Surrogate-model predictions for possibly hypothetical materials (not calculations):

* CuNiIrS4 (Amm2): ML-r²SCAN electronic density of states N(E_F) with SO coupling 0.338 per eV per atom
* Sc3Mn6V7Mo2Pd18 (C2/m): ML-r²SCAN electronic density of states N(E_F) with SO coupling 0.618 per eV per atom